Properties predicted by machine learning for real and hypothetical materials (not first-principles results)

formula & symmetry & method & modulus of elasticity in shear [GPa] \\
\hline
La3VO5(OH)3 & R3m & ML-r²SCAN+U & 36.6 \\
CaCd2O2S & Imm2 & ML-r²SCAN+rVV10 & 15.7 \\